These calculated values have been blurred a little, so none is exact.

In the approximate r²SCAN description of the In0.25Ga0.75N/GaN(0001) heterojunction with an interfacial As_N defect (at a coverage of 2.85 × 10¹⁴ atoms cm⁻²), the band offset shift (In0.25Ga0.75N − GaN) is -0.1 eV.
Within approximate HSE06, the binding energy (neutral defects, isolated defects minus complex) for antisite Ga on the As sublattice neighboring a Zn-on-Ga substitution in zinc-blende gallium arsenide comes to about 1.15 eV.
Note that the approximate r²SCAN interfacial segregation energy relative to bulk Si0.75Ge0.25 for substitutional B on Ge or Si sites at the Si0.75Ge0.25/Si(001) interface (at a coverage of 1.69 × 10¹⁴ atoms cm⁻²) (remark: the alloy is an ordered stand-in) is 0.0 eV.
In the case of Sb for Si in plane 2 (site 7, with 2 Ti and 4 Si as neighbours) at a contact of amorphous Ti0.50Si0.50 on Si, wide sample 1, the electron Schottky barrier shift ΔφBn from approximate HSE06+SOC is about 0.08 eV.
For F migration by the interstitial mechanism in GaN (P63mc, wurtzite, charge -1), the approximate HSE06 migration energy along [0 0 1] is 2.15 eV.
For a system consisting of Sc3FeC4 on 3C-SiC(001) (remark: this method failed its lab check), the approximate r2SCAN with HSE06 band edges n-type SBH is about 0.6 eV.
For GaGeTe on GaS (remark: this method failed a lab check: barrier for holes), the hole barrier from GaS into GaGeTe expected from approximate r2SCAN+rVV10 with HSE06 band edges is -1.62 eV.
Within the approximate r²SCAN approximation, the segregation energy from bulk Si for Al incorporated on Ge or Si sites at the boundary between the Ge layer and the underlying Si(110) (at a coverage of 1.59 × 10¹⁴ atoms cm⁻²) takes the value about -0.56 eV.
